Estimates from a network trained on simulations (not calculations)

Ga2Cu3Ni18Au (P4/mmm) was studied in ML-r²SCAN, where its plasma frequency equals 4.7 eV.

Sc2Y6In3 (P-62m) was studied in ML-r²SCAN, where its energy of formation equals -0.4 eV per atom.